Machine-learning estimates, not calculations

When I-43d Y2C3(110) on R-3m Ba3Nb2O8(01-12) is calculated with ML-estimated r²SCAN+rVV10 (remark: this method failed a lab check: work of separation), the work of separation is 1.3 J/m². When the Co2Si (101) (Pnma)/Os (0001) (P6_3/mmc) interface is calculated with ML-estimated r²SCAN+rVV10, the work of separation is 5.3 J/m². We ran ML-estimated r²SCAN+rVV10 on the BaO-terminated BaSnO3 (001)–RuAl (110) interface (remark: this method failed a lab check: a work of adhesion's change between two substrates) and found that its work of separation is 0.7 J/m². When the Hf3Al3C5 (0001) (P6_3/mmc)/SnS2 (0001) (P-3m1) interface is calculated with ML-estimated r²SCAN+rVV10 (remark: this method failed a lab check: work of separation), the work of separation is 2.2 J/m². When the C (0001) (P6_3/mmc)/Cu3Ge (001) (Pmmn) interface is calculated with ML-estimated r²SCAN+rVV10, the work of separation is 0.4 J/m². When the YB12 (110) (Fm-3m)/Li2Te (110) (Fm-3m) interface is calculated with ML-estimated r²SCAN+rVV10 (remark: this method failed a lab check: work of separation), the work of separation is 1 J/m². When the La (0001) (P6_3/mmc)/Pt3Ge (101) (I4/mcm) interface is calculated with ML-estimated r²SCAN+rVV10, the work of separation is 3.8 J/m². When the InGaO3 (0001) (P6_3/mmc)/CsAu (110) (Pm-3m) interface is calculated with ML-estimated r²SCAN+rVV10, the work of separation is 0.7 J/m². We ran ML-estimated r²SCAN+rVV10 on the PtSi (011) (Pnma)/TaB (111) (Cmcm) interface and found that its work of separation is 3.5 J/m². When the WSe2 (0001) (P6_3/mmc)/GaAs (100) (F-43m) interface is calculated with ML-estimated r²SCAN+rVV10, the work of separation is 0.3 J/m². We ran ML-estimated r²SCAN+rVV10 on the RuAl (111) (Pm-3m)/FeCo (110) (Pm-3m) interface and found that its work of separation is 4.2 J/m². We ran ML-estimated r²SCAN+rVV10 on Cmce Ba2PdF6(100) on I4/m Ba2CaWO6(001) and found that its work of separation is 1.3 J/m².